formula & symmetry & theory & vibrational free energy (600 K) [meV/atom] \\
\hline
Cs$_2$NaCoF$_6$ (cesium sodium cobalt fluoride) & Immm, orthorhombic & ML-r2SCAN+U & -136 \\
CsAcS$_2$ (cesium actinium sulfide) & R$\bar{3}$m, rhombohedral & ML-r2SCAN+rVV10 & -206 \\
Tl2LiCdF6 & P-4m2 & ML-r2SCAN+U & -163 \\
ScAs$_2$P & Pm, monoclinic & ML-DFT-r2SCAN & -130 \\